Approximate values from a learned model for known or invented materials

- CaLa2In2 [Pna21]: ML-r2SCAN shear modulus 18.7 GPa